Read every value below as a machine-learned estimate of what the stated method would give, not as a calculation or measurement. Some random noise has been added.

Going by ML-HSE06, the complex binding energy (sum of the two neutral formation energies minus that of the neutral pair) for bixbyite In2O3 containing Br occupying one O site and an extra Ag atom between lattice sites as nearest neighbours should be -0.55 eV.
Q: What is the ML-HSE06 binding energy (energy released when two neutral defects form a neutral pair) for Zn at an interstitial site paired with interstitial Mn at nearest-neighbour distance in β-Si3N4? A: 1.84 eV.
This section concerns an extra S atom between lattice sites next to one Na atom in place of a host B atom in BAs (F-43m), whose neutral-pair binding energy (positive when the pair is more stable than its separate neutral parts) in ML-HSE06 is 3.3 eV.
Estimated neutral binding energy (referenced to the two isolated neutral defects, positive if pairing is favoured) for Te substituting for O immediately neighbouring substitutional Pt on the In site in bixbyite In2O3 (ML-HSE06): about 0.7 eV.
The ML-HSE06 number for the binding energy (cost of moving the two defects far apart, all species neutral) of a single Bi atom replacing O with Fe on the Sn sublattice as its nearest neighbour in litharge-type SnO is 0.4 eV.
In this work, the binding energy for a complex of Zn at an interstitial site and substitutional Re on the Al site at nearest-neighbour separation in Al2O3 (C2/m) (remark: all defects neutral) at the ML-HSE06 level is 0.47 eV.
If ML-HSE06 is used for substitutional Si on the P site and a single S interstitial in adjacent positions in the InP lattice, the resulting neutral complex binding energy is 0.7 eV.
The ML-HSE06 result for the neutral-pair binding energy (positive when the pair is more stable than its separate neutral parts) of a complex of the Cl_i defect and interstitial H at nearest-neighbour separation in zinc-blende ZnSe is 3.49 eV.
Result for an empty S lattice site paired with Pd substituting for W at nearest-neighbour distance in monolayer WS2, ML-HSE06 level, defect-pair binding energy (all species neutral, positive for attraction): 2.0 eV.
